Estimates for ideal, clean interfaces

I4/mmm WSi2(101)/Cmce Ga(111) was studied in estimated r²SCAN+rVV10, where its interfacial work of separation equals 2.28 J/m².
P6_3mc Ru7B3(10-10)/Pnma Ir2Si(001) was studied in estimated r²SCAN+rVV10, where its interfacial work of separation equals 4.38 J/m².
Pm-3m NbO(100)/I4/mcm Hf2Ge(211) was studied in estimated r²SCAN+rVV10, where its interfacial work of separation equals 2.96 J/m².
Pmc2_1 ScAlN2(110) [wurtzite (10-10)]/P-4m2 InGaAs2(112) [zincblende (110)] was studied in estimated r²SCAN+rVV10, where its interfacial work of separation equals 1.09 J/m².
P6_3/mmc Dy(10-10)/Fd-3m YRh2(111) was studied in estimated r²SCAN+rVV10, where its interfacial work of separation equals 3.29 J/m².
Fm-3m Al(100) on I41/amd NbBO4(110) was studied in estimated r²SCAN+rVV10 (remark: this method failed a lab check: work of separation), where its interfacial work of separation equals 1.69 J/m².
Within estimated r²SCAN+rVV10, Pmn2_1 Cu3AsS4(010)/P6_3/m Si3N4(10-10) is found to have an interfacial work of separation of 1.47 J/m².
Ag(001) on LaScO3(100) (orthorhombic perovskite structure) was studied in estimated r²SCAN+rVV10 (remark: this method failed a lab check: a work of adhesion's change between two substrates), where its interfacial work of separation equals 0.93 J/m².
P6_3/mmc Ru(0001)/P3_121 IrGe4(0001) was studied in estimated r²SCAN+rVV10, where its interfacial work of separation equals 3.51 J/m².
P4_2/mnm RuO2(110)/I-42d CuGaSe2(101) was studied in estimated r²SCAN+rVV10 (remark: this method failed a lab check: work of separation), where its interfacial work of separation equals 1.23 J/m².
Pm-3m SrHg(111) on Fm-3m Cu(111) was studied in estimated r²SCAN+rVV10, where its interfacial work of separation equals 1.94 J/m².
Within estimated r²SCAN+rVV10, P-3m1 Ac2O3(01-11)/R-3m NaInSe2(01-12) is found to have an interfacial work of separation of 1.04 J/m².
Within estimated r²SCAN+rVV10, I4/mcm Hf2Ge(112)/P6_3/mmc Os(10-11) is found to have an interfacial work of separation of 4.86 J/m².
Within estimated r²SCAN+rVV10, Pnma CoB(001)/P6_3/mmc Ta2AlC(0001) is found to have an interfacial work of separation of 6.57 J/m².
Within estimated r²SCAN+rVV10, Fd-3m LiZn(111)/P6_3/mmc SrIn2P2(0001) (remark: this method failed a lab check: work of separation) is found to have an interfacial work of separation of 2.27 J/m².
Within estimated r²SCAN+rVV10, Pm-3m ScRh3(111)/R-3m PdCoO2(01-15) is found to have an interfacial work of separation of 2.96 J/m².
P6_3/mmc Co(0001)/Pm-3m BaMoO3(100) was studied in estimated r²SCAN+rVV10, where its interfacial work of separation equals 2.27 J/m².
Within estimated r²SCAN+rVV10, Fm-3m Cu(111)/P4/mmm TaRu(110) is found to have an interfacial work of separation of 4.09 J/m².
Fd-3m Fe3O4(100)/Pm-3m TbHg(100) was studied in estimated r²SCAN+rVV10, where its interfacial work of separation equals 3.56 J/m².
Within estimated r²SCAN+rVV10, P63/mmc Zr(0001) on R-3m NaYS2(0001) (remark: this method failed a lab check: work of separation) is found to have an interfacial work of separation of 0.67 J/m².
I4/mmm WSi2(001)/Fd-3m NdMg2(111) was studied in estimated r²SCAN+rVV10, where its interfacial work of separation equals 3.16 J/m².
P-3m1 PdTe2(0001)/Pa-3 PdAs2(111) was studied in estimated r²SCAN+rVV10, where its interfacial work of separation equals 1.3 J/m².
Within estimated r²SCAN+rVV10, P-43n Ag3PO4(110)/I-42d CuGaTe2(110) is found to have an interfacial work of separation of 0.84 J/m².
Within estimated r²SCAN+rVV10, Fd-3m NdMg2(111)/Fd-3m Ge(111) (remark: this method failed a lab check: work of separation) is found to have an interfacial work of separation of 2.39 J/m².
Pm-3m TiIr3(111)/P2_1 Te2O5(001) was studied in estimated r²SCAN+rVV10 (remark: this method failed a lab check: work of separation), where its interfacial work of separation equals 1.76 J/m².
Within estimated r²SCAN+rVV10, P-6m2 GaSe(0001) on Cmcm InI(001) is found to have an interfacial work of separation of 0.24 J/m².
Within estimated r²SCAN+rVV10, Fddd Sc2Se3(001)/Pm-3m KMgH3(110) is found to have an interfacial work of separation of 0.92 J/m².
Within estimated r²SCAN+rVV10, Pm-3m TmAu(100)/I4/mcm Ta2Ni(110) is found to have an interfacial work of separation of 3.94 J/m².
Cmcm ScGe(001)/Pm-3m SrMg(100) was studied in estimated r²SCAN+rVV10, where its interfacial work of separation equals 1.65 J/m².
Cmcm CrB(010)/Cmc2_1 Al4CO4(010) was studied in estimated r²SCAN+rVV10 (remark: this method failed a lab check: work of separation), where its interfacial work of separation equals 1.48 J/m².
Within estimated r²SCAN+rVV10, Cmcm NbB(010)/Fm-3m HfC(100) is found to have an interfacial work of separation of 5.57 J/m².
P6/mmm NbB2(11-20) on Fd-3m MgCu2(100) was studied in estimated r²SCAN+rVV10, where its interfacial work of separation equals 2.99 J/m².